# Output of a DFT surrogate for known or invented materials (not first-principles results)

| Compound | Space group | Method | Energy offset ΔE to the next same-spin valence band [eV] |
|---|---|---|---|
| Sr₂Lu₂TaNiSbO₁₁ | I4/m | ML-r²SCAN+U | 0.02 |
| KPuO₂ (potassium plutonium oxide) | R3̄m | ML-DFT-r2SCAN | 0.06 |
| K₃MnF₇ (potassium manganese fluoride) | P1̄ | ML-r²SCAN+U | 0.00 |
| Gd₂ZrWO₈ (gadolinium zirconium tungsten oxide) | Cmmm | ML-r²SCAN+U | 0.17 |
| Ba₂U₃TiGa₃O₁₇ | P1 | ML-r²SCAN+U | 0.87 |
| Cs₃Cr₂Br₉ (cesium chromium bromide) | P6₃/mmc | ML-r²SCAN+U+rVV10 | 0.00 |
| C₈H₇CuF₃N₄O₄Se | Cc | ML-r²SCAN+rVV10 | 0.01 |
| ZnNi₃F₈ (zinc nickel fluoride) | C222 | ML-r²SCAN+U | 0.01 |
| RbPuOBr₄ | P4̄2m | ML-r²SCAN+rVV10 | 0.01 |
| K3RbLi2Fe2H12 | P3 | ML-DFT-r2SCAN | 0.02 |
| Fe2Te2Se2ClO10 | P21/c | ML-r²SCAN+U | 0.00 |
| Fr2NaPuO4 | Pmmn | ML-DFT-r2SCAN | 0.04 |